Values estimated by a neural network.

Al4As2Ba9Bi8 [I-4m2] was studied in ML-HSEsol, where its static permittivity equals 19.3.

Within ML-r²SCAN and r²SCAN+rVV10, MgCdSe2S3 [P2] is found to have a static permittivity of 9.7.

caesium nitrate [R-3c] was studied in ML-r²SCAN, where its static permittivity equals 5.20.

F2Nb2Nd2O7 [C2/m] was studied in ML-r²SCAN, where its static permittivity equals 23.7.

cobalt silicofluoride [R-3] was studied in ML-r²SCAN+U and HSE06, where its static permittivity equals 4.77.

BaI2·2H2O [C2/c] was studied in ML-r²SCAN, where its static permittivity equals 8.9.

Within ML-r²SCAN, LiO6PaU [P-421m] is found to have a static permittivity of 23.2.

BeMg3S6Sr2 [C2/c] was studied in ML-r²SCANh, where its static permittivity equals 13.4.

bismuth vanadium tetraoxide [C2/c] was studied in ML-r²SCAN, where its static permittivity equals 47.0.

Within ML-r²SCAN+rVV10 and PBEsol+U, MgBe4TeSe4 [I-4] is found to have a static permittivity of 8.1.

Within ML-PBEsol+U, BBiO6W2 [P-4m2] is found to have a static permittivity of 20.9.

CuInKO3 [P-3m1] was studied in ML-r²SCAN+U and HSE06, where its static permittivity equals 8.8.